Predictions of a model fitted to DFT for known or invented materials

Calculations on La8Ge5Te(100) in I-4, tetragonal with ML-r²SCAN+D4 yield a surface formation energy of 0.95 J/m^2.